Estimated by a model fitted to DFT

According to estimated HSE06, the Ag_Zr-Li_Zr pair in monoclinic ZrO2 [P21/c] (remark: shallow levels aren't counted) has a ε(-5/-6) above the valence band maximum of 2.73 eV.

According to ML-predicted HSE06, a vacancy on the Hf sublattice immediately neighbouring Al occupying one Hf site in monoclinic HfO2 has an energy lowering upon pairing, Al_Hf(0) + v_Hf(0) → Al_Hf–v_Hf(0) of 1.17 eV.

According to ML-predicted HSE06, substitutional N on the Si sublattice next to Sc substituting for Si in 4H-SiC has a binding energy (positive if they attract) (N_Si(-1) + Sc_Si(-1) → N_Si–Sc_Si(-2)) of 0.29 eV.